Neural-network predictions for real and hypothetical materials (not calculations):

With ML-r²SCAN+rVV10, we obtain for amorphous Zn24Sb6Se70 (remark: a learned potential made the glass) a density of 4.7 g/cm³.

Calculations on amorphous (ZnO)0.428(SnO2)0.314(In2O3)0.145(Al2O3)0.113 with ML-r²SCAN+rVV10 (remark: a learned potential made the glass) yield a density of 5.9 g/cm³.

Calculations on amorphous (HfO2)0.7(SrO)0.16(TiO2)0.14 with ML-r²SCAN+rVV10 (remark: a learned potential made the glass) yield a density of 7.9 g/cm³.

With ML-r²SCAN+rVV10, we obtain for amorphous (Al2O3)0.93(Na2O)0.07 (remark: a learned potential made the glass) a density of 3.1 g/cm³.

With ML-r²SCAN+rVV10, we obtain for amorphous (In2O3)0.429(GeO2)0.414(MgO)0.157 (remark: a learned potential made the glass) a density of 5.9 g/cm³.

Calculations on amorphous Ti57Ca43 with ML-r2SCAN (remark: a learned potential made the glass) yield a density of 2.6 g/cm³.

Calculations on amorphous Fe77Ta8B15 with ML-r2SCAN (remark: a learned potential made the glass) yield a density of 8.6 g/cm³.

With ML-r²SCAN+rVV10, we obtain for amorphous Ge14Ca14Se20Sb52 (remark: a learned potential made the glass) a density of 5.3 g/cm³.

With ML-r²SCAN+rVV10, we obtain for amorphous Sn21Sb16Te37Se26 (remark: a learned potential made the glass) a density of 5.7 g/cm³.

Calculations on amorphous In16As19P19S46 with ML-r²SCAN+rVV10 (remark: a learned potential made the glass) yield a density of 3.6 g/cm³.

With ML-r²SCAN+rVV10, we obtain for amorphous (Ta2O5)0.667(HfO2)0.2(ZrO2)0.133 (remark: a learned potential made the glass) a density of 7.6 g/cm³.

With ML-r²SCAN+rVV10, we obtain for amorphous Ge12As11Se77 (remark: a learned potential made the glass) a density of 4.2 g/cm³.

Calculations on amorphous Sb64Ba36 oxide with ML-r²SCAN+rVV10 (remark: a learned potential made the glass) yield a density of 5.5 g/cm³.

Calculations on amorphous In44Hf25W25Ga6 oxide with ML-r²SCAN+rVV10 (remark: a learned potential made the glass) yield a density of 7.3 g/cm³.

With ML-r²SCAN+rVV10, we obtain for amorphous Ge47S27Te26 (remark: a learned potential made the glass) a density of 4.6 g/cm³.

Calculations on amorphous Si76N24 oxide with ML-r²SCAN+rVV10 (remark: a learned potential made the glass) yield a density of 2.5 g/cm³.

With ML-r2SCAN, we obtain for amorphous Co68Ge16P11Mo5 (remark: a learned potential made the glass) a density of 8.5 g/cm³.

With ML-r2SCAN, we obtain for amorphous Fe44B31Co18P7 (remark: a learned potential made the glass) a density of 7.1 g/cm³.

Calculations on amorphous (Ta2O5)0.555(SiO2)0.319(La2O3)0.126 with ML-r²SCAN+rVV10 (remark: a learned potential made the glass) yield a density of 6.5 g/cm³.

Calculations on amorphous Sn63Li28P9 oxide with ML-r²SCAN+rVV10 (remark: a learned potential made the glass) yield a density of 5.4 g/cm³.

Calculations on amorphous Ge24Sb51Te25 with ML-r²SCAN+rVV10 (remark: a learned potential made the glass) yield a density of 5.9 g/cm³.

Calculations on amorphous Mo73Zr14W4B9 with ML-r2SCAN (remark: a learned potential made the glass) yield a density of 9.4 g/cm³.

Calculations on amorphous Ga17Si17Te66 with ML-r²SCAN+rVV10 (remark: a learned potential made the glass) yield a density of 4.8 g/cm³.

With ML-r²SCAN+rVV10, we obtain for amorphous (ZrO2)0.611(Sc2O3)0.194(Al2O3)0.194 (remark: a learned potential made the glass) a density of 4.5 g/cm³.